Estimates, from a fitted model

Table. ML-estimated longitudinal sound speed [km/s].
KCeO2 | 5.2
Zr8C7 (P4332) | 7.9
HfTaGe | 4.50
Li2GaPd | 4.31
LuSbNi0.9Co0.1 | 4.46
Os2Ti3Pd | 5.3
Sr2Cu2TeI2O6 | 3.77
Ba4Sb0.052As2.548 | 3.21
Mn2.95Zn0.05Bi2 | 3.00
YbTiAsO6 | 6.4
Mn1.071Ag0.02Zn0.009Te0.96As0.04 (P63/mmc) | 3.60
Ti2CTe (P6_3/mmc) | 6.1
SmAuSeO | 3.43
Cu2In0.02Ge0.98Te3 (Imm2) | 3.52
Rb4RuO4 | 3.44
titanium dinitride (P6_222) | 10.4
Cd0.92Zn0.08Se | 3.68
ErSi3Zn3Sb6P | 4.29
BaBe(SiO3)2 | 6.1